Estimates for ideal, clean interfaces

NiAl(110) [Pm-3m]/BaNbO3(110) [Pm-3m] junction; ML-estimated r²SCAN+rVV10; work of separation (WoS) 1.52 J/m^2
CdSnAs2(100) [I-42d]/AgLaOS(001) [P4/nmm] junction; ML-estimated r²SCAN+rVV10; work of separation (WoS) 0.83 J/m^2
In(101) [I4/mmm]/Ca(100) [Fm-3m] junction; ML-estimated r²SCAN+rVV10; work of separation (WoS) 1.55 J/m^2
P42/mnm IrO2(101) on Pmmn Cu3Sn(001); ML-estimated r²SCAN+rVV10; work of separation (WoS) 2.04 J/m^2